Formula & Functional & Minimum interfacial distance [angstrom] \\
\hline
film of GaP (110) [F$\bar{4}$3m] on PbSe (100) [Fm$\bar{3}$m] & ML-r²SCAN+rVV10 & 2.50 \\
P-4m2 InGaSb2(100) [zincblende (110)] on P63/mmc Tm(0001) & ML-r²SCAN+rVV10 & 2.88 \\